Estimated by a model fitted to DFT

crystal	space group	case	functional	remark	result
orthorhombic Si2N2O	-	F substituting for O next to Ti on the Si site	surrogate HSE06	-	binding energy of the complex formed via F_O(-1) + Ti_Si(0) → F_O–Ti_Si(-1) 1.11 eV
monoclinic ZrO2	P21/c	niobium at a zirconium site paired with substitutional zirconium on the oxygen sublattice	ML-predicted HSE06	shallow levels aren't counted	E(-1/-2) − E_VBM 4.91 eV
zinc-blende GaAs	F-43m	substitutional Mn on the Ga sublattice next to substitutional Y on the Ga sublattice	ML-estimated HSE06	shallow levels aren't counted	energy of the 0/-1 transition above the valence band top 0.41 eV
diamond-cubic germanium	Fd-3m, #227	substitutional As atom neighboring an interstitial vanadium atom	ML-estimated HSE	-	binding energy (positive if they attract) (between neutral defects) 0.44 eV
TiO2	P42/mnm	Se_O–V_O pair, q = +2, rutile	ML-estimated HSE06	-	migration barrier 2.09 eV
bulk 2H-WS2	-	+1 state of Mo in interstitial configuration	surrogate r2SCAN	-	energy barrier for diffusion (excluding formation) 1.3 eV
zinc-blende ZnTe	-	F at a Te site beside As on the Zn site	ML-HSE06	-	binding energy (positive if they attract) (As_Zn(-1) + F_Te(-1) → As_Zn–F_Te(-2)) 0.58 eV
wurtzite GaN	P63mc	As_N-Cu_Ga pair	estimated HSE06	-	defect-pair binding energy for As_N(0) + Cu_Ga(0) → As_N–Cu_Ga(0) 1.66 eV
Hf0.5Zr0.5O2 in hafnia's polar orthorhombic form, with Hf and Zr in alternate (001) planes	-	complex of B substituting for Hf and interstitial H	ML-HSE06	shallow levels aren't counted	ε(+2/+1) referenced to the valence band edge 0.73 eV
β-Si3N4	-	Ti on Si's site next to Zr on Si's site	ML-predicted HSE06	-	binding energy (positive if they attract) (Ti_Si(-1) + Zr_Si(0) → Ti_Si–Zr_Si(-1)) 0.21 eV
silicon	-	nearest-neighbor pair of a F atom at an interstitial site and Lu substituting for Si	ML-HSE06	shallow levels aren't counted	+2/+1 level, VBM-referenced 0.2 eV
β-Ga2O3	-	nearest-neighbor pair of a Nb_Ga substitution and a Ca_Ga substitution	ML-HSE06	-	complex binding energy with E_F at the conduction band's bottom 0.12 eV
quartz (SiO$_{2}$)	No. 154	lithium interstitial neighboring the vanadium interstitial	ML-estimated HSE06 hybrid DFT	-	binding energy of the complex (energy cost of separating the pair) for ($\mathrm{Li_{i}}$-$\mathrm{vanadium_{i}}$) (q = +3) from $\mathrm{Li_{i}}$ (q = +1) + $\mathrm{vanadium_{i}}$ (q = +2) -1.51 eV
ZnO	P63mc	mobile interstitial Fe carrying total charge +3, wurtzite	estimated r2SCAN	-	migration barrier 0.92 eV
bixbyite Y2O3	-	nearest-neighbor pair of an iron atom at an interstitial site and a missing oxygen atom	estimated HSE06	-	binding energy (positive if they attract) (between neutral defects) 0.65 eV
o-HfO2	Pca21	W on Hf's site next to a vacancy of Hf	estimated HSE06	shallow levels aren't counted	ε(+1/0) referenced to the valence band edge 1.54 eV
fluorite CaF2	-	Ge on Ca's site next to Sc on Ca's site	ML-predicted HSE06	-	binding energy (positive if they attract) (between neutral defects) 1 eV
CdTe	F-43m	interstitial F atom in charge state -1, zinc-blende	surrogate r2SCAN	-	activation energy for migration 0.87 eV
α-Al2O3	-	single H interstitial adjacent to the Li_Al substitutional defect	ML-estimated HSE06	shallow levels aren't counted	ε(+1/0) referenced to the valence band edge 0.92 eV
InGaZnO4	P2/m	1NN complex of the Zn-on-Ga substitution with Zr substituting for Ga, an ordered alloy	ML-HSE06	-	neutral binding energy 2.88 eV
bulk 2H-MoS2	-	complex of substitutional Fe on the Mo sublattice and Sn on the Mo site	ML-predicted HSE06	-	binding energy (positive if they attract) (Fe_Mo(0) + Sn_Mo(-1) → Fe_Mo–Sn_Mo(-1)) -0.04 eV
4H-SiC	-	one Zn atom in place of a host C atom immediately neighbouring substitutional Cl on the C site	estimated HSE06	-	binding energy (positive if they attract) (between neutral defects) 3.89 eV
rutile GeO2	-	Ga on Ge's site next to P on Ge's site	ML-predicted HSE06	shallow levels aren't counted	energy of the +1/0 transition above the valence band top 0.04 eV
zinc-blende ZnS	-	Si_Zn-H_i complex	ML-predicted HSE06	-	binding energy of the neutral pair 1.7 eV